These calculated values have been blurred a little, so none is exact.

For aluminum substituted for gallium or indium at the interface between In0.25Ga0.75As and the GaAs(001) substrate (0.78×10¹⁴ atoms/cm²), we find the approximate DFT-r2SCAN shift in band alignment of In0.25Ga0.75As with respect to GaAs to be -0.01 eV.
Applied to substitutional P at the Ge site with 6 Ti and 2 Si neighbours (site 11) in the amorphous layer of the a-Ti0.50(Si,Ge)0.50/Si0.5Ge0.5 contact (sample 10), approximate r2SCAN (Ansatz, on VASP's structure) gives the ΔSBH for electrons as 0.0 eV.
Estimated (2-/3-) level's depth below the conduction band minimum for a pair made of lithium incorporated on the gallium sublattice and the fluorine interstitial in α-gallium mononitride (remark: Li_Ga–F_i can rearrange into a lower defect) (approximate DFT-HSE06): about 0.90 eV.
Applied to a pair made of a vacant oxygen site and the hydrogen interstitial in hexagonal lanthanum sesquioxide (remark: the atom fills the vacancy), approximate DFT-r2SCAN gives the metastable (0/-) level relative to the valence band maximum as about 4.05 eV.
For the dopant energy in bulk In0.5Al0.5P relative to bulk In0.5Ga0.5P for the In0.5Al0.5P/In0.5Ga0.5P(001) heterostructure with an interfacial P atom replaced by Te (1.55×10¹⁴ atoms/cm²), the approximate DFT-r2SCAN value is about 0.21 eV.
The table lists the approximate HSE06 + SOC valence band discontinuity ΔEv (positive if higher in the first layer) for Si/Si0.78125Ge0.21875 on Si(001) as -0.12 eV.
If approximate r2SCAN+rVV10 is used for 1L phosphorene on a ZrSiTe electrode, the resulting work of separation without relaxation is about 0.26 J/m^2.
Note that the approximate DFT-HSE06 pair binding energy for Fermi energy at mid-gap (positive means attraction) for a pair made of gallium incorporated on the titanium sublattice and a vacant oxygen site in rutile titanium(IV) oxide (P42/mnm) (remark: sensitive to the host's soft mode) is 0.67 eV.
The approximate DFT-r2SCAN value of the three-dimensional diffusion barrier (upper limit) for Sb_i diffusion in rutile tin(IV) oxide (5+ charge state) (remark: In r2SCAN a form with the displaced host atom further from the guest, or the host further rearranged, lies up to 0.4 eV below the lowest compact form) is 1.85 eV.
If you need the metastable (-/2-) level's depth below the conduction band minimum for a pair made of carbon incorporated on the oxygen sublattice and a vacant oxygen site in monoclinic gallium sesquioxide, approximate DFT-HSE06 gives 0.23 eV.
For the metastable (0/-) level relative to the valence band maximum of a vacant arsenic site in B3 aluminium arsenide, approximate DFT-r2SCAN yields 1.15 eV.
The predicted pair binding energy for (C_O-Ge_Si)^- formed from C_O^- + Ge_Si^0 (positive means attraction) for a pair made of carbon incorporated on the oxygen sublattice and germanium incorporated on the silicon sublattice in alpha-quartz silicon(IV) oxide (remark: C_O–Ge_Si can rearrange into a lower defect), using approximate DFT-HSE06, is 1.29 eV.
The approximate DFT-r2SCAN data give the E_seg at the most stable site for Tl in Au at 450 K as -0.8 eV.
Q: What is the approximate DFT-HSE06 substitutional impurity energy on the arsenic site in the bulk region of GaAs, referenced to the principal interface site for the In0.25Ga0.75As/GaAs(001) heterostructure with an interfacial As atom replaced by P (1.56×10¹⁴ atoms/cm²)? A: about 0.03 eV.
[approximate DFT-HSE06] The pair binding energy for neutral pair from neutral constituents (positive means attraction) for a pair made of aluminum incorporated on the silicon sublattice and a vacant nitrogen site in beta-trisilicon tetranitride is about 4.0 eV.
The approximate DFT-r2SCAN value of the ideal work of separation with unrelaxed surfaces for a-HfO2 covered by MoW (remark: a learned potential made the glass) is 3.39 J/m^2.
The table lists the approximate DFT-r2SCAN three-dimensional diffusion barrier (upper limit) for diffusion of the Be_Ga-Vac_Ga complex in β-gallium sesquioxide (4- charge state) (remark: The guest and the vacancy have formal charges of one sign, so they may repel, and be kept together only by the definition) as 2.02 eV.
In this work, the electron Schottky barrier for a TiB2 (10-12)/CrN (100) Schottky contact (remark: this method failed a lab check: a barrier's change between two metals on one substrate) at the approximate r2SCAN+rVV10 with HSE06 band edges level is about 0.35 eV.
